Calculated results with some random noise added

formula  space group  case  theory  remark  result
baddeleyite (ZrO2)  -  nearest-neighbor pair of a lanthanum atom occupying a zirconium site and germanium substituting for zirconium  approximate HSE06  -  ε(-1/-3) above the valence band maximum 4.1 eV
m-HfO2  -  C_O-S_O pair  approximate HSE06  a level of C_O–S_O may be missing  ε(0/-2) above the valence band maximum 4.05 eV
HfZrO4  Pc  complex of Si on the Hf site and an O atom at an interstitial site, an ordered alloy  approximate HSE06  -  0/-2 level, VBM-referenced 2.02 eV
cubic diamond (C)  -  Be on C's site next to O on C's site  approximate HSE06  -  (+1/0) level measured from the valence band maximum 0.64 eV
diamond cubic Si  -  bismuth atom occupying a silicon site paired with platinum in place of one silicon atom  approximate HSE06  Bi_Si–Pt_Si(-1) has rearranged away from the named sites; Bi_Si–Pt_Si(-2) has rearranged away from the named sites; at or just beyond a band edge in HSE06  transition level above valence band (-1/-2) 1.95 eV
bixbyite In2O3  -  single C atom replacing O and the Sn-on-In substitution on neighbouring sites  approximate HSE06  C_O–Sn_In(+5) may not be converged  (+5/+2) level measured from the valence band maximum 1.67 eV
wurtzite ZnO  P63mc  Ag_Zn-Li_Zn pair  approximate HSE06  -  ε(-1/-2) above the valence band maximum 2.15 eV
wurtzite GaN  -  boron atom occupying a gallium site next to a Ga_i interstitial  approximate HSE06  -  ε(+1/0) above the valence band maximum 2.79 eV
rhombohedral LaAlO3  -  complex of the N-on-O substitution and a single Ca atom replacing La at nearest-neighbour separation  approximate HSE06  the host may rearrange around Ca_La–N_O(+1)  +1/-1 level relative to the VBM 1.02 eV
ZrSiO4  I41/amd  single F atom replacing O next to one Y atom in place of a host Zr atom  approximate HSE06  the host may rearrange around F_O–Y_Zr(-2)  transition level above valence band (0/-2) 5.89 eV
alpha-quartz SiO2  P3221  Zr at a Si site beside As in place of one Si atom  approximate HSE06  the host may rearrange around As_Si–Zr_Si(-1)  location of ε(+1/-1) above the valence band edge 4.24 eV